Calculated results with some random noise added

Q: What does approximate HSE06 give for the 1NN complex of one Sn atom in place of a host Hf atom with substitutional N on the O site in monoclinic HfO2 (remark: some electrons of N_O–Sn_Hf(-3) may be the host's own)?
A: The (-1/-3) level measured from the valence band maximum is 5.49 eV.